At the ML model of a dielectric-dependent hybrid+SOC level, Ba0.5Sr0.5Zr0.5Hf0.5O3/SrSnO3 on KTaO3(001) (remark: this method failed a lab check) shows a conduction band lineup (SrSnO3 measured from Ba0.5Sr0.5Zr0.5Hf0.5O3) of -1.54 eV.

According to ML-HSE06+SOC, In0.25Ga0.75As0.4375P0.5625/GaAs on InP(110) (remark: this method failed a lab check) has a conduction band lineup (GaAs measured from In0.25Ga0.75As0.4375P0.5625) of -0.11 eV.

According to ML-r2SCAN+rVV10 with HSE06 band edges, monolayer PtS2 on Cd(10-10) (remark: this method failed a lab check) has an electron barrier height of 0.72 eV.

According to ML-r2SCAN+rVV10, the F3 Ge1 Li1(01-12) surface (space group R3m) (from the bulk band edges) has a valence band maximum below the vacuum level of 6.90 eV.